Machine-learning estimates, not calculations

## tetragonal ZrO2, Al on Zr moving with a neighbouring V_Zr in charge state -5
ML-predicted r2SCAN results
diffusion barrier: 2.69 eV

## 4H-SiC (P63mc), Se substituting for Si beside Cl at a C site
estimated HSE06 results
binding energy (positive if they attract) (Cl_C(-1) + Se_Si(0) → Cl_C–Se_Si(-1)): 1.85 eV

## A-La2O3, N_O substitution next to Se at an O site
ML-HSE06 results
complex binding energy with E_F at mid-gap: 0.17 eV

## GaN, interstitially diffusing Cu in the +2 charge state, wurtzite
ML-estimated r2SCAN results
long-range migration barrier: 0.83 eV

## Si2N2O (Cmc21), first-neighbour pair formed by Se substituting for O and substitutional F on the O site
estimated HSE06 results
remark: shallow levels aren't counted
energy of the +2/+1 transition below the conduction band bottom: 6.17 eV

## beta-Ga2O3 (C2/m), carbon atom occupying an oxygen site paired with nitrogen in place of one oxygen atom
ML-HSE06 results
remark: shallow levels aren't counted
location of ε(+4/+3) above the valence band edge: 0.95 eV

## zinc-blende InP, C on In's site next to Nb on In's site
surrogate HSE06 results
remark: shallow levels aren't counted
thermodynamic +3/+2 level above the valence band: 0.5 eV

## HfZrO4 (Pc), K interstitial with the Be interstitial as its nearest neighbour, an ordered alloy
estimated HSE06 results
association energy for Be_i(-2) + K_i(+1) → Be_i–K_i(-1): 0.82 eV

## wurtzite AlN, beryllium replacing an aluminum atom paired with a lithium atom at an interstitial site
ML-estimated HSE06 results
remark: shallow levels aren't counted
ε(+1/0) − E_V: 0.29 eV

## rock-salt MgO, -3 state of Na on the Mg site paired with a Mg vacancy
ML-predicted r2SCAN results
migration energy: 2.05 eV

## α-Al2O3, Hf_Al-Li_Al pair
ML-estimated HSE06 results
energy released by the reaction Hf_Al(+1) + Li_Al(-1) → Hf_Al–Li_Al(0): 0.96 eV

## bulk 2H-WSe2, nearest-neighbour configuration of a single B atom replacing W and a single Zr atom replacing W
surrogate HSE06 results
binding energy for B_W(0) + Zr_W(0) → B_W–Zr_W(0): 0.71 eV